Estimated by a model fitted to DFT

[surrogate HSE06] monoclinic HfO2, Na_i interstitial beside As on the Hf site: complex binding energy with E_F at the conduction band's bottom = 1.13 eV
[estimated HSE06] 4H-SiC in P63mc, 1NN complex of the Se-on-Si substitution with one Ti atom in place of a host Si atom: binding energy (positive if they attract) (Se_Si(0) + Ti_Si(0) → Se_Si–Ti_Si(0)) = 0.37 eV
[ML-predicted HSE06] diamond cubic Si in Fd-3m, F_i defect next to Co at an interstitial site: binding energy (positive if they attract) (Co_i(+1) + F_i(-1) → Co_i–F_i(0)) = 0.95 eV